Machine-learning estimates, not calculations

MnO₂(100) covered by Hf₅Te₄(110) by ML-predicted r2SCAN+rVV10 (remark: this method failed a lab check: work of separation) → work of separation per unit area 1.9 J/m²
Zr₅Al₃C(10-11) covered by PtTe(0001) by ML-predicted r2SCAN+rVV10 → work of separation per unit area 1.8 J/m²
NbP(001) covered by PtSn₂(111) by ML-predicted r2SCAN+rVV10 → work of separation per unit area 2.7 J/m²
BP(110) covered by Pb(100) by ML-predicted r2SCAN+rVV10 (remark: this method failed a lab check: work of separation) → work of separation per unit area 1 J/m²
Zr₅Te₆(10-11) covered by SrSn(001) by ML-predicted r2SCAN+rVV10 → work of separation per unit area 0.7 J/m²
P42/nmc HfO2(101) on I41/amd CaCrO4(100) by ML-predicted r2SCAN+rVV10 → work of separation per unit area 1.1 J/m²
SrWO₄(001) covered by SmRh(100) by ML-predicted r2SCAN+rVV10 (remark: this method failed a lab check: work of separation) → work of separation per unit area 1.6 J/m²
MoP₂(010) covered by Cu(100) by ML-predicted r2SCAN+rVV10 → work of separation per unit area 2.3 J/m²
ScNiBi(110) covered by ScRh₃(110) by ML-predicted r2SCAN+rVV10 (remark: this method failed a lab check: work of separation) → work of separation per unit area 3.1 J/m²
K₂Se(111) covered by Fe₃C(110) by ML-predicted r2SCAN+rVV10 (remark: this method failed a lab check: work of separation) → work of separation per unit area 0.8 J/m²
Ni(001) on Zr-ended CaZrO3(010) (orthorhombic perovskite structure) by ML-predicted r2SCAN+rVV10 (remark: this method failed a lab check: a work of adhesion's change between two substrates) → interface separation energy 1.8 J/m²
Li₂S(110) covered by Bi₂O₂Se(103) by ML-predicted r2SCAN+rVV10 → work of separation per unit area 0.7 J/m²
Sr₃SiO(010) covered by Cu₃Ge(001) by ML-predicted r2SCAN+rVV10 (remark: this method failed a lab check: work of separation) → work of separation per unit area 1.3 J/m²
Au(001)–tetragonal zirconia-type HfO₂(001) interface by ML-predicted r2SCAN+rVV10 (remark: this method failed a lab check: a work of adhesion's change between two substrates) → interface separation energy 0.7 J/m²
LaOS(110) covered by K₃Bi(0001) by ML-predicted r2SCAN+rVV10 → work of separation per unit area 0.9 J/m²
Fm-3m Pd(111) on Pna21 CdP2(100) by ML-predicted r2SCAN+rVV10 (remark: this method failed a lab check: work of separation) → work of separation per unit area 2.1 J/m²
Pm-3m ScAl3(100) on I4/mcm Ta2B(101) by ML-predicted r2SCAN+rVV10 → work of separation per unit area 4 J/m²
Ccce AuSn4(001) on P-3m1 CaMg2As2(0001) by ML-predicted r2SCAN+rVV10 (remark: this method failed a lab check: work of separation) → work of separation per unit area 0.8 J/m²
Tl(0001) covered by GdSb(100) by ML-predicted r2SCAN+rVV10 → work of separation per unit area 0.9 J/m²
Ta(110) on TaN(10−10) (tungsten carbide structure) by ML-predicted r2SCAN+rVV10 (remark: this method has passed no lab check, and failed one on pairs that react) → interface separation energy 4.2 J/m²
KErS₂(10-11) covered by Hf₂Te(001) by ML-predicted r2SCAN+rVV10 (remark: this method failed a lab check: work of separation) → work of separation per unit area 0.8 J/m²
Fm-3m Au(110) on Pm-3m MgAu(110) by ML-predicted r2SCAN+rVV10 → work of separation per unit area 2.4 J/m²
P63/mmc Hf(10-11) on P63/mmc MoTe2(0001) by ML-predicted r2SCAN+rVV10 (remark: this method failed a lab check: work of separation) → work of separation per unit area 1.6 J/m²
Im-3m Nb(110) on Cc Cu2SnS3(010) by ML-predicted r2SCAN+rVV10 (remark: this method failed a lab check: work of separation) → work of separation per unit area 3.3 J/m²
RuAs₂(101) covered by VB(010) by ML-predicted r2SCAN+rVV10 (remark: this method failed a lab check: work of separation) → work of separation per unit area 3.9 J/m²
NbIr₃(111) covered by Ti₂GaN(0001) by ML-predicted r2SCAN+rVV10 → work of separation per unit area 5.7 J/m²
NaF(100) covered by tetragonal MoO₂(100) by ML-predicted r2SCAN+rVV10 (remark: this method failed a lab check: work of separation) → work of separation per unit area 0.3 J/m²
Y₂C(0001) covered by ZrIr₃(111) by ML-predicted r2SCAN+rVV10 → work of separation per unit area 3.6 J/m²
Ca₂V₂O₇(001) covered by Fe₃C(010) by ML-predicted r2SCAN+rVV10 (remark: this method failed a lab check: work of separation) → work of separation per unit area 1.9 J/m²
Fm-3m HoAs(100) on Fd-3m ZnGa2O4(110) by ML-predicted r2SCAN+rVV10 (remark: this method failed a lab check: work of separation) → work of separation per unit area 1.5 J/m²
Pm-3m Na3OCl(100) on Cmce Ba5Sb4(201) by ML-predicted r2SCAN+rVV10 → work of separation per unit area 1 J/m²
ScRh₃(111) covered by Fe₃Al(100) by ML-predicted r2SCAN+rVV10 → work of separation per unit area 4.2 J/m²